{"formula": "In5As3P2", "sg": "R3m", "xc": "ML-r2SCAN+rVV10", "ΔE to next CB [eV]": 1.00}
{"formula": "NaSbO3", "sg": "R-3", "xc": "ML-r2SCAN meta-GGA", "ΔE to next CB [eV]": 3.20}
{"formula": "Tl3Rb3As10S18", "sg": "P-4m2", "xc": "ML-r2SCAN+rVV10", "ΔE to next CB [eV]": 0.02}
{"formula": "TlF2TeCl", "sg": "Pmma", "xc": "ML-r2SCAN+rVV10", "ΔE to next CB [eV]": 0.10}
{"formula": "CaAg2SiO4", "sg": "Pca21", "xc": "ML-r2SCAN meta-GGA", "ΔE to next CB [eV]": 1.83}
{"formula": "SnNi6O8", "sg": "Fm-3m", "xc": "ML-r2SCAN meta-GGA", "ΔE to next CB [eV]": 1.23}
{"formula": "ZrCaTeO6", "sg": "P-1", "xc": "ML-r2SCAN meta-GGA", "ΔE to next CB [eV]": 0.35}
{"formula": "Ti4MgCaBa2N8", "sg": "R3m", "xc": "ML-r2SCAN meta-GGA", "ΔE to next CB [eV]": 0.52}